rhombohedral Na3CaSi12Ni2 in R3m, No. 160 by ML-r2SCAN meta-GGA -> phonon-limited resistivity at 300 K 27.5 μΩ cm
orthorhombic Co4NiB4 (cobalt nickel boride) in Immm, No. 71, (101) surface plane by ML-r2SCAN meta-GGA -> surface energy 2.41 J/m²
Y2Au on top of AlN(000-1) by ML-r2SCAN with HSE06 band edges (remark: this method failed a lab check) -> electron barrier 2.06 eV
monoclinic Eu3V2O8 (europium vanadium oxide) in C2, No. 5, (100) surface plane by ML-r2SCAN meta-GGA -> surface energy 0.84 J/m²
fcc Ag, dilute Fe solute by ML-r2SCAN meta-GGA -> heat of solution from its element 1.23 eV
Zn4Se3S in R3m, Li on Zn's site by ML-HSE06 hybrid DFT (remark: further charges may be stable) -> transition level above valence band (0/-1) 0.07 eV
PbTiO3 in I4/m, Co on Ti's site, in the growth that favours it most by ML-r2SCAN with HSE06 band edges (remark: further charges may be stable) -> formation energy with Fermi level in mid gap 0.60 eV
antimony in hexagonal close-packed cobalt at 550 K by ML-r2SCAN meta-GGA -> free energy of segregation to grain boundaries -0.60 eV
Nb2V2In2S11 in P-6m2 by ML-HSE06 hybrid DFT -> predicted band gap 0.17 eV
Lu3Si electrode on a-ZrO2 by ML-r2SCAN meta-GGA (remark: a learned potential made the glass) -> unrelaxed work of separation 4.55 J/m²
orthorhombic SrDyAgSe2S in Cmcm, No. 63, N_Se center, growth conditions giving the lowest defect formation energy by ML-r2SCAN+rVV10 with HSE06 band edges (remark: further charges may be stable) -> formation energy with Fermi level in mid gap 3.25 eV
Pd(001) in contact with anti-CdI2-structured Nb2C(0001) by ML-r2SCAN+rVV10 (remark: this method failed a lab check) -> work of separation 5.50 J/m²
tetragonal Ga5Ge3 (gallium germanide) in I4/mcm, No. 140 by ML-r2SCAN meta-GGA -> bulk modulus 62 GPa
Nb2GaC(0001) on hexagonal BN(0001), fit 2 by ML-r2SCAN+rVV10 with HSE06 band edges (remark: this method failed a lab check) -> electron barrier 2.15 eV
monazite-type PrVO4 by ML-r2SCAN meta-GGA (remark: without LO-TO splitting) -> highest zone-center phonon 919 cm⁻¹
1L-ZrNCl/Pd(100) interface by ML-r2SCAN+rVV10 with HSE06 band edges (remark: this method failed a lab check) -> electron barrier 0.20 eV
SiO2/HfO2 (amorphous, oxide dipole layer with Ra/Nb = 75/25) by ML-r2SCAN meta-GGA (remark: a learned potential made the glass; this method failed a lab check; the HfO2 is largely crystalline) -> threshold shift -0.990 V
orthorhombic MnWO4 (manganese tungsten oxide) in Pbcn, No. 60, (111) surface plane by ML-RPBE -> adsorption energy of N by RPBE 1.97 eV
hexagonal La in P63/mmc, No. 194, dilute Al solute by ML-r2SCAN meta-GGA -> heat of solution from its element -0.65 eV
monoclinic Ba2BiCoO5 (barium bismuth cobalt oxide) in P21, No. 4 by ML-PBEsol+U -> electronic permittivity 5.32
orthorhombic Li10Mn3Ni2Ge5O20 in Pmn21, No. 31 by ML-r2SCAN+U and HSE06 -> static dielectric constant 7.8
1L-arsenene/Pb(100) interface by ML-r2SCAN+rVV10 with HSE06 band edges (remark: this method failed a lab check) -> electron barrier 0.62 eV
Os(0001) on MgO(001) (rock salt structure) by ML-r2SCAN+rVV10 (remark: this method failed a lab check) -> work of separation 0.82 J/m²
tetragonal Rb2YAl2Cu2Si4 in I4/mmm, No. 139 by ML-r2SCAN meta-GGA -> plasma frequency 3.24 eV